Estimates, from a fitted model

For each compound: ML-estimated bulk modulus B [GPa]; ML-estimated thermal conductivity k [W/(m K)]; ML-estimated formation enthalpy per atom [eV/atom]
Y2PbSi2O8: 114, 2.07, -3.18
Hf1.8Zr0.2SnC: 162, 27.9, -0.83
Ho2Zr2Ta3Al3O19: 193, 2.12, -3.50
Dy3Al5O12: 189, 9.2, -3.66
ZnAsAg: 75, 1.57, -0.13
CeSn12Os4: 104, 3.26, -0.18
VTi2NaO6: 144, 3.54, -2.98
CeNbClTa: 76, 5.3, -0.84
CrTe3W: 39.2, 2.68, -0.24
Nb2Yb3As10Te6: 60, 1.31, -0.66
IrSiO4: 234, 17.1, -1.88
Ru3Ga (Pnma, No. 62): 250, 13.9, -0.11
FeRhSeO6: 132, 5.6, -1.09
AgBaF3: 57, 1.19, -2.89
Mg3Zn9InSbSe15: 49.0, 1.96, -0.89
Ag4Ce3Ge4: 83, 3.26, -0.57
Rb2SiPO5: 45.8, 1.52, -2.74
InNbVC: 169, 25.1, -0.41
Nb0.01Ge0.99O: 36.4, 4.55, -1.40
RbSm(FeAs)4: 61, 2.48, -0.54
AgFe(SeO4)2: 54, 1.99, -0.91
Ti3Sb7: 89, 2.48, -0.44
Cd2Nb2Ba6O13: 101, 1.10, -2.85
NaPSi2O6: 58, 2.78, -2.78
ZrNiP: 169, 11.4, -1.21
MnGeP2: 70, 13.2, -0.26
Mg0.1505Sr0.0645Fe0.762O (Fm-3m): 147, 3.88, -1.82
As4H4NClO6: 25.0, 1.42, -0.98
In1.94Zr0.06O3.021 (Ia-3): 181, 8.9, -1.97
SnGa4C4 (P63mc, No. 186): 121, 7.5, 0.23
Au0.12Pd0.88Te2: 62, 14.8, -0.28
TiTeO: 38.5, 5.2, -1.96